formula  space group  case  method  remark  result
Nb8C5  R-3m  -  ML-DFT (r2SCAN)  -  bulk resistivity at room temperature 55 μΩ·cm
a-SiO2/a-HfO2 heterostructure with a ternary oxide interlayer of 75 cation% Rb and 25 cation% Be  -  -  ML-DFT (r2SCAN)  a learned potential made the glass; this method failed a lab check; the HfO2 is largely crystalline  change in threshold voltage -1.804 V
BiSb7Te12  C2/m  fluorine dopant on a tellurium site  an ML model of the study of a defect (r2SCAN+rVV10, against HSE06's band edges)  further charges may be stable  E_f(defect) at EF = (EV + EC)/2 for the most favorable chemical potentials 1.23 eV
SiO2 (111) (α-cristobalite type) with a CuZn (110) overlayer  -  -  ML-r2SCAN+rVV10 with HSE06 band edges  -  n-type Schottky barrier height 4.74 eV
Sr2CaTeO6  R-3  -  ML-DFT (r2SCAN)  -  shear modulus μ 56 GPa
FeOBr  Pmmn  -  ML-r2SCAN+U  -  average electron effective mass 3.0 m_0
In0.1875Al0.1875Ga0.625As0.5Sb0.5/Al0.5625Ga0.4375As0.6875P0.3125 interface on InP(001)  -  -  ML-HSE06 + SOC  this method failed a lab check  conduction band lineup (second layer measured from the first layer) 0.00 eV
CaLaZnNbN4  I-4  -  ML-G0W0 with spin-orbit coupling  -  estimated VBM–CBM gap 3.25 eV
SrBi2Ga  Pnma  neutral gallium monovacancy, Ga-rich  ML-DFT (r2SCAN)  -  formation enthalpy 0.55 eV
Pt(Sr) alloy at 750 K  -  -  ML-DFT (r2SCAN)  -  GB segregation free energy -1.47 eV
ThBeAsN  R-3m  -  ML-DFT (r2SCAN)  -  average electron effective mass 0.58 m_0
NaSbO3/K0.5Ag0.5NbO3 on LaGaO3(001)  -  -  an ML model of a dielectric-dependent hybrid + SOC  this method failed a lab check  conduction band lineup (second layer measured from the first layer) 0.40 eV
YRh2Ga3  P6/mmm  -  ML-DFT (r2SCAN)  -  plasma frequency 4.73 eV
Sc2O3  C2/m  carbon dopant on an oxygen site  ML-hybrid DFT (HSE06)  further charges may be stable  E(0/−) - E_VBM 2.69 eV
Ba2Lu2Cu4SiSe9  P-1  at 300 K  ML-DFT (r2SCAN)  -  lattice thermal conductivity κ_pure of isotopically pure material 0.77 W m-1 K-1
Si0.96Y0.04O1.053N0.618 glass  -  -  ML-r2SCAN+rVV10  a learned potential made the glass  density 2.72 g cm⁻³
R-3m HgIn(10-14) on I41/amd CSiO4(110)  -  -  ML-r2SCAN+rVV10 with HSE06 band edges  this method failed a lab check  n-type Schottky barrier height 2.20 eV
Sc2SiTe  R-3m  -  ML-DFT-PBEsol  -  bulk resistivity at room temperature 21.9 μΩ·cm
BiCo3 (10-11) surface  R-3m  -  ML-DFT (r2SCAN)  -  specific surface energy 0.53 J/m2
a-SiO2/a-HfO2 heterostructure with a ternary oxide interlayer of 50 cation% Ag and 50 cation% Rb  -  -  ML-DFT (r2SCAN)  a learned potential made the glass; this method failed a lab check; the HfO2 is largely crystalline  change in threshold voltage -1.546 V
Zn33Ga21PdAu20  P-43m  -  ML-DFT (r2SCAN)  -  bulk modulus K 102 GPa
CaPt2Zn3  P6/mmm  -  ML-DFT (r2SCAN)  -  shear modulus μ 46.5 GPa
Nb36Si40S24 glass  -  -  ML-r2SCAN+rVV10  a learned potential made the glass  formation energy per atom (E_form) -0.44 eV atom⁻¹
Pb3GeTi2O9  Pmm2  Ge vacancy, in the growth that favours it most  ML-r2SCAN with HSE06 band edges  further charges may be stable  defect formation energy E^f for a mid-gap Fermi level 0.72 eV
Bi2ZnO4  P4/ncc  -  ML-hybrid DFT (HSE06)  -  estimated VBM–CBM gap 3.35 eV
RbPaO3 (112) surface  Imma  -  ML-r2SCAN+rVV10  -  specific surface energy 1.10 J/m2
Bi3B5O12  Pmna  oxygen monovacancy  ML-hybrid DFT (HSE06)  further charges may be stable  E(0/−) - E_VBM 4.11 eV
monolayer BiOI on Mg(10-10)  -  -  ML-r2SCAN+rVV10 with HSE06 band edges  this method failed a lab check  n-type Schottky barrier height -0.68 eV
TbS2  P4/nmm  -  ML-DFT (r2SCAN)  -  formation energy per atom -2.00 eV atom⁻¹
Cr3Ga on Si(001), with segregated P  -  -  ML-DFT (r2SCAN)  -  γ_int 1.18 J/m2
Zn0.25Cd0.5Mg0.25S/Zn0.125Cd0.875S interface on GaAs(001)  -  -  ML-HSE06 + SOC  this method failed a lab check  valence band lineup (first layer measured from the second layer) -0.23 eV
GaGe8As (11-26) surface  R3m  -  ML-DFT (r2SCAN)  -  IP 4.87 eV